According to ML-r2SCAN+rVV10 on a learned potential's paths, Sr migration by the vacancy mechanism in Sr4Bi2Se in I4/mmm (charge: 2, path: the easiest) has a diffusion barrier of 0.6 eV.
According to ML-r2SCAN on a learned potential's paths, Al diffusion via vacancies in AlMo<sub>7</sub>O<sub>12</sub> in No. 148 (ion charge: 3, path: the easiest) has a diffusion barrier of 2.1 eV.
According to ML-r2SCAN on a learned potential's paths, Cd diffusion via vacancies in CdSiP<sub>2</sub> in No. 122 (ion charge: 2, path: the easiest) has a diffusion barrier of 0.7 eV.
According to ML-HSE06 on a learned potential's paths, migration of the In interstitial in ordered In<sub>2</sub>Se<sub>1.5</sub>S<sub>1.5</sub> in No. 109 (ion charge: 2, path: the easiest) has a diffusion barrier of 0.8 eV.
According to ML-r2SCAN on a learned potential's paths, migration of the Fe interstitial in Fe<sub>2</sub>O in No. 224 (ion charge: 1, path: the easiest) has a diffusion barrier of 0.7 eV.
According to ML-HSE06 on a learned potential's paths, O migration by the vacancy mechanism in Y3AlO6 in R-3 (charge: -2, path: the easiest) has a diffusion barrier of 0.8 eV.
At the ML-r2SCAN on a learned potential's paths level, Pd migration by the interstitial mechanism in Sm8PdO13 in Cmce (charge: 2, path: the easiest) shows a diffusion barrier of 0.8 eV.
According to ML-HSE06 on a learned potential's paths, migration of the Sr interstitial in Sr<sub>3</sub>In<sub>2</sub>O<sub>6</sub> in No. 139 (ion charge: 2, path: the easiest) has a diffusion barrier of 0.6 eV.
According to ML-r2SCAN on a learned potential's paths, migration of the Zn interstitial in ZnSiAs<sub>2</sub> in No. 122 (ion charge: 2, path: the easiest) has a diffusion barrier of 0.3 eV.
According to ML-r2SCAN+rVV10 on a learned potential's paths, Ge migration by the vacancy mechanism in Ge8TeS7 in R3m (charge: 2, path: the easiest) has a diffusion barrier of 0.9 eV.
According to ML-HSE06 on a learned potential's paths, Bi migration by the vacancy mechanism in BiTaO4 in P2/c (charge: 3, path: the easiest) has a diffusion barrier of 2.3 eV.
At the ML-HSE06 on a learned potential's paths level, migration of the Cd interstitial in CdGaSbS in No. 160 (ion charge: 2, path: the easiest) shows a diffusion barrier of 0.3 eV.
According to ML-HSE06 on a learned potential's paths, Rb diffusion via vacancies in Rb<sub>2</sub>Bi<sub>2</sub>(TeO<sub>3</sub>)<sub>3</sub>F<sub>2</sub> in No. 8 (ion charge: 1, path: the easiest) has a diffusion barrier of 0.9 eV.
According to ML-HSE06 on a learned potential's paths, Sc diffusion via vacancies in Sc<sub>6</sub>TeO<sub>12</sub> in No. 148 (ion charge: 3, path: the easiest) has a diffusion barrier of 2.4 eV.
According to ML-r2SCAN on a learned potential's paths, Sn diffusion via vacancies in Ti<sub>5</sub>Sn<sub>3</sub>S in No. 193 (path: the easiest) has a diffusion barrier of 1.2 eV.
According to ML-r2SCAN on a learned potential's paths, Zn migration by the vacancy mechanism in ZnO in P63mc (charge: 2, path: the easiest) has a diffusion barrier of 0.9 eV.
According to ML-r2SCAN+rVV10 on a learned potential's paths, Sr diffusion via vacancies in Sr<sub>3</sub>Al<sub>2</sub>As<sub>4</sub> in No. 15 (ion charge: 2, path: the easiest) has a diffusion barrier of 0.9 eV.
According to ML-HSE06 on a learned potential's paths, Mg diffusion via vacancies in MgF<sub>2</sub> in No. 141 (ion charge: 2, path: the easiest) has a diffusion barrier of 0.7 eV.
At the ML-r2SCAN on a learned potential's paths level, Ru migration by the interstitial mechanism in V5MoRu2 in I4/mmm (path: the easiest) shows a diffusion barrier of 0.5 eV.
According to ML-HSE06 on a learned potential's paths, O migration by the vacancy mechanism in Pb4Fe3O8Br in P4/mmm (charge: -2, path: the easiest) has a diffusion barrier of 0.7 eV.
At the ML-r2SCAN+rVV10 on a learned potential's paths level, migration of the Mg interstitial in MgS in No. 186 (ion charge: 2, path: the easiest) shows a diffusion barrier of 0.8 eV.
At the ML-r2SCAN on a learned potential's paths level, B migration by the vacancy mechanism in Mn2AlB2 in Cmmm (path: the easiest) shows a diffusion barrier of 0.8 eV.
At the ML-HSE06 on a learned potential's paths level, Seᵢ migration in CsErSe₂ in P6₃/mmc, No. 194 (path: the easiest) shows a diffusion barrier of 0.3 eV.
At the ML-r2SCAN on a learned potential's paths level, O diffusion via vacancies in Sb<sub>2</sub>O<sub>2</sub>Se in No. 139 (ion charge: -2, path: the easiest) shows a diffusion barrier of 0.3 eV.